{"compound": "orthorhombic Mg₁₇Sc₄Sn₅₁Y₄", "space_group": "Ama2", "method": "ML-r2SCAN", "mean interband ε2 from 800 to 2500 nm": 62}